Estimates, from a fitted model

# ML-estimated total thermal conductivity [W/(m K)]; ML-estimated bulk modulus [GPa]; ML-estimated volume per atom [Å³]
ZnSmRbTe₃: 0.87, 21.5, 34.8
Zr₀.₉₇Y₀.₀₃O₁.₉₂₆: 5.5, 181, 11.47
NaY(MoO4)2: 2.98, 86, 13.12
TlCd4Sb3: 1.72, 39.3, 28.2
VCu₃S₃.₈₆O₀.₁₄: 3.80, 46.5, 19.39
Te0.7Se0.3: 1.39, 19.3, 31.0
GaCa₃P₃ [Pnma]: 2.44, 56, 23.2
Hg1.04S0.73Se0.27: 0.78, 57, 25.7